| Formula | Space group | System | Method | Remark | Charge-state +1 formation energy (E<sub>F</sub> at the VB maximum) [eV] |
|---|---|---|---|---|---|
| Se2O3F2 | P-1 | interstitial O, in the growth that favours it most | ML-r2SCAN+rVV10 with HSE06 band edges | further charges may be stable | 1.41 |